Machine-learning estimates, not calculations

Compound	Symmetry	System	Method	Remark	Result
α-Al2O3	-	nearest-neighbor pair of S at an O site and Fe replacing an Al atom	ML-estimated HSE06	-	binding energy (positive if they attract) (between neutral defects) 0.61 eV
4H-SiC	P63mc	Ti on Si's site next to vanadium (V, which isn't a vacancy) on Si's site	ML-predicted HSE06	shallow levels aren't counted	E$_{c}$ − ε(0/−1) 1.15 eV
polar orthorhombic HfO2	-	1NN complex of the Sn-on-Hf substitution with an extra Cu atom between lattice sites	ML-predicted HSE06	shallow levels aren't counted	E_C − ε(+3/+2) 5.46 eV
ZrO2	-	Ca_Zr-V_Zr pair carrying total charge -6, monoclinic	ML-HSE06	-	kinetic barrier to long-range diffusion 2.52 eV
wurtzite GaN	P63mc	Cd_Ga substitutional defect and Hf on the Ga sublattice on neighbouring sites	ML-estimated HSE06	shallow levels aren't counted	transition level above valence band (+1/0) 0.07 eV
diamond cubic Si	-	1NN complex of the Na interstitial with F at an interstitial site	ML-HSE06	shallow levels aren't counted	transition level above valence band (+2/0) 0.32 eV